MgSc2Se4 (space group No. 178), Sc diffusion via vacancies, ion charge: 1, path: the easiest by ML-r2SCAN+rVV10 on a learned potential's paths => migration energy 1.2 eV
CsGd2AgS4 (space group Cmcm), (100) surface, from the bulk band edges by ML-DFT-HSE06 => ionisation energy 5.0 eV
KRb4Na3Ti4O12 (space group No. 11) by ML-DFT-r2SCAN => mh 9 m₀
LuCd3 (space group No. 66) by ML-DFT-r2SCAN => ρ(300 K) 15 uOhm cm
Ru (space group P63/mmc), dilute Al solute by ML-DFT-r2SCAN => heat of solution ΔH_sol from the pure element -0.6 eV
amorphous HfO2/Ag3Hf interface by ML-DFT-r2SCAN (remark: a learned potential made the glass) => unrelaxed Wad 1.6 J/m2
amorphous (Al2O3)0.279(SnO2)0.529(Ga2O3)0.191 by ML-r2SCAN+rVV10 (remark: a learned potential made the glass) => energy of formation -2.3 eV atom⁻¹
BaCa7Ti2Cu3O15 (space group No. 164) by ML-DFT-HSE06 => ε∞ 4.2
Ca3SiAs4 (space group No. 62) by ML-r2SCAN+rVV10 => electron effective mass m* 0.8 m₀
SiGe (Ge fraction 0.84375)/Ge heterostructure, strained to Si0.75Ge0.25 (001) by ML-HSE06+SOC (remark: this method failed a lab check) => hole barrier from Si0.15625Ge0.84375 into Ge -0.2 eV
Sc4Ti3O12 (space group No. 2), (10-2) surface, from the bulk band edges by ML-DFT-HSE06 => ionisation energy 7.7 eV
kesterite Cu2CoSnSe4 by ML-DFT-r2SCAN => electron effective mass m* 0.3 m₀
MnTh31 (space group No. 221) by ML-DFT-r2SCAN => estimated VBM–CBM gap 0.0 eV
BiGaO3/Sr0.5Pb0.5Hf0.25Ti0.75O3 heterostructure, strained to BaSnO3 (001) by an ML model of a dielectric-dependent hybrid+SOC (remark: this method failed a lab check) => electron barrier from BiGaO3 into Sr0.5Pb0.5Hf0.25Ti0.75O3 0.0 eV
amorphous B63H37 at 1.910 g/cm³ by ML-r2SCAN+rVV10 (remark: a learned potential made the glass) => energy of formation 0.1 eV atom⁻¹
CsDyCdSe3 (space group No. 63) by ML-DFT-HSE06 (remark: 4f levels left out) => estimated VBM–CBM gap 3.0 eV